Compound & Symmetry & Case & Method & Remark & Result \\
\hline
Tb$_3$GeSe$_2$ & No. 71 & - & ML-r2SCAN meta-GGA & - & ΔH$_f$ -1.84 eV per atom \\
melt-quenched amorphous AlBZnO$_x$ (Al:B:Zn = 53:43:4) & - & - & ML-r2SCAN+rVV10 & a learned potential made the glass & ρ 2.72 g/cm3 \\
melt-quenched amorphous Ge–Si–Se (22 at.% Ge, 31 at.% Si and 47 at.% Se) & - & - & ML-r2SCAN with HSE06's shift & a learned potential made the glass; this method failed a lab check & estimated Tauc gap 1.37 eV \\
c-BN(001) with a CoAl overlayer & - & - & ML-r2SCAN meta-GGA & - & interfacial energy γ 3.75 J/m2 \\
AlGaN$_2$(0001) with a MgPd overlayer & - & - & ML-r2SCAN meta-GGA & - & interfacial energy γ 1.49 J/m2 \\
Tl$_9$AlTi$_3$O$_{12}$ & No. 1 & - & ML-r2SCAN meta-GGA & - & high-frequency dielectric constant ε$_∞$ (r2SCAN) 5.42 \\
AgVO2F2 & P21 & - & ML-r2SCAN meta-GGA & - & electronic contribution to the dielectric constant 4.71 \\
monolayer WSSe (Se side down) on Co(10-10) & - & - & ML-r2SCAN+rVV10 & - & unrelaxed work of separation W$_{sep}$ 0.93 J/m2 \\
KPtRhS$_4$ (110) & No. 74 & - & ML-r2SCAN meta-GGA & - & VBM depth below vacuum 4.43 eV \\
Zr3Pt4Sb4 & Pc & - & ML-r2SCAN meta-GGA & - & estimated E$_{gap}$ 0.81 eV \\
C16H12N2O5 & P42bc & - & ML-GW (G0W0@r2SCAN) & - & estimated E$_{gap}$ 4.31 eV \\
LiPaPd$_6$ & No. 225 & - & ML-r2SCAN meta-GGA & - & ΔH$_f$ -0.65 eV per atom \\
MgGa$_2$SiAs$_4$ (110) & No. 17 & - & ML-r2SCAN+rVV10 & - & surface energy per unit area 0.81 J/m2 \\
AlSb(001) with a TaIr$_3$ overlayer & - & - & ML-r2SCAN with HSE06 band edges & this method failed a lab check & Φ$_{Bn}$ 1.07 eV \\
Y$_6$TeO$_{12}$ (110) & No. 2 & - & ML-r2SCAN meta-GGA & - & VBM depth below vacuum 5.23 eV \\
AgTi$_3$C$_2$ (10$\bar{1}$0) & No. 194 & - & ML-RPBE & - & O adsorption energy (RPBE) -2.42 eV \\
MnSr$_2$H$_6$ & Fm-3m & - & ML-r2SCAN meta-GGA & - & shear modulus μ 29.7 GPa \\
CdSnP$_2$(100) covered by LaOCl(001) & - & - & ML-r2SCAN+rVV10 & this method failed a lab check & work of separation per unit area 0.30 J/m2 \\
Ti with Cr in solid solution (800 K) & - & - & ML-r2SCAN meta-GGA & - & grain boundary segregation free energy -0.19 eV \\
elemental tin & No. 227 & dilute-limit Ru incorporation & ML-r2SCAN meta-GGA & - & heat of solution ΔH$_{sol}$ from the pure element 2.07 eV \\
Ba$_2$Sr(BO$_3$)$_2$ & No. 12 & - & ML-r2SCAN meta-GGA & without LO-TO splitting & maximum zone-center phonon frequency (no LO-TO splitting) 1238 cm⁻¹ \\
LaRhIn$_2$ (112) & No. 63 & - & ML-r2SCAN meta-GGA & - & electron work function 3.77 eV \\
ZnTa2Te4S2 & C2/m & - & ML-r2SCAN+rVV10 & - & bulk modulus B$_0$ 34.0 GPa \\
melt-quenched amorphous silicon lanthanum magnesium phosphorus oxide (La/(Si+La+Mg+P) = 0.06, Mg/(Si+La+Mg+P) = 0.05, P/(Si+La+Mg+P) = 0.04) & - & - & ML-r2SCAN meta-GGA & a learned potential made the glass & ε$_s$ 4.92 \\
GaSb$_{0.4375}$As$_{0.5625}$/ZnSe$_{0.5625}$S$_{0.4375}$ interface on a (001) GaAs substrate & - & - & ML-HSE06 + SOC & this method failed a lab check & CBO (ZnS$_{0.4375}$Se$_{0.5625}$ relative to GaAs$_{0.5625}$Sb$_{0.4375}$) 0.01 eV \\
melt-quenched amorphous InGeSnO$_x$ (In:Ge:Sn = 68:28:4) & - & - & ML-r2SCAN with HSE06's shift & a learned potential made the glass; this method failed a lab check & estimated Tauc gap 2.42 eV \\
Sc$_4$InN$_3$ (041) & No. 63 & - & ML-r2SCAN meta-GGA & - & surface energy per unit area 1.49 J/m2 \\
Ca$_2$CrPbO$_6$ & No. 14 & - & ML-r2SCAN+U and HSE06 & - & electronic contribution to the dielectric constant 5.63 \\
Fm-3m CaF2(110) on R-3m B6As(01-12) & - & - & ML-r2SCAN+rVV10 with HSE06 band edges & - & VBO (CaF$_2$ relative to B$_6$As) -4.24 eV \\
Ca$_3$Ga$_2$O$_6$ & No. 139 & Ca$_{i}$ migration, ion charge: 2, path: the easiest & ML-r2SCAN on a learned potential's paths & - & E$_{mig}$ 0.48 eV \\
SrHPO$_3$ & No. 9 & - & ML-r2SCAN and r2SCAN+rVV10 & - & ε(0) 7.3 \\
C$_{10}$H$_{18}$Cu$_3$N$_4$O$_{16}$P$_4$ (010) & No. 2 & - & ML-r2SCAN+rVV10 & - & VBM depth below vacuum 6.16 eV \\